Approximate values from a learned model (not first-principles results):

ML-r²SCAN+rVV10 with HSE06 band edges gives the Ni_C defect in triclinic C₂₂H₂₄N₂O₈ [P-1] (remark: further charges may be stable) a transition level above valence band (0/-1) of 2.4 eV.